These calculated values have been blurred a little, so none is exact

crystal, space group, system, theory, result
β-silicon carbide, -, carbon divacancy, approximate HSE, association energy (positive = bound) for V(C)[+1] + V(C)[+1] → (V(C)–V(C))[+2] 1.37 eV
wurtzite gallium nitride, P63mc, pair made of silicon at the gallium position and zinc at the gallium position, approximate HSE, "association energy (positive = bound) for p-type limit, EF = Ev 0.32 eV"